crystal, functional, Wad (unrelaxed) [J m⁻²]
monolayer TiS3/NbSe2, ML-r²SCAN+rVV10, 0.29